These calculated values have been blurred a little, so none is exact

Calculations on Zn on Ga's site next to a vacancy of Ga in wurtzite GaN in P63mc with approximate HSE06 (remark: Zn_Ga–v_Ga can rearrange into a lower defect) yield a (2-/3-) thermodynamic transition level below the conduction band edge of 1 eV.